Estimates, from a fitted model

Columns: ML-estimated bulk modulus [GPa]; ML-estimated volume per atom [Å³/atom]
Li6O25Se2W6, 62, 12.0
Os0.58Ru0.42 (P63/mmc), 375, 13.8
MnO4Zr, 209, 10.5
HfIn5P3, 62, 23
RuC2, 318, 9.1
SrSi2NiO6, 108, 11.7
BGeNiRh (Fm-3m), 200, 11.1
AlNbSiTi (P6_3/mmc), 148, 15.7